Neural-network predictions for known or invented materials (not calculations):

When double-layer YCl₃ is calculated with ML-r2SCAN+rVV10 (remark: this method failed a lab check), the work of separation is 0.149 J/m². We ran ML-HSE06 on a learned potential's paths on migration of the Te vacancy in yttrium(III) telluride (Y₂Te₃) [Fddd, #70] (ion charge: -2, path: the easiest) and found that its migration barrier is 1.70 eV. When Ac₄Cs₂O₉Si [C2, #5] is calculated with ML-DFT-r2SCAN, the bulk modulus is 71 GPa. We ran ML-r2SCAN+rVV10 on amorphous S3Se9Te88 (remark: a learned potential made the glass) and found that its Young's modulus is 18.7 GPa. We ran ML-RPBE on the (100) surface of La2NSe [P4/nmm] and found that its adsorption energy of O by RPBE is -2.31 eV. We ran ML-DFT-r2SCAN on Au₂GaSiSr [P4/nmm, #129] and found that its formation energy is -0.60 eV per atom. When the Hf₂PdRh₂ (201) surface [P4/mbm, #127] is calculated with ML-DFT-r2SCAN, the adsorption energy of H by r2SCAN is -0.76 eV. We ran an ML model of a learned potential on melt-quenched amorphous Mg₃₄Ga₂₁Sb₃₉Se₆ and found that its density is 4.67 g/cm³.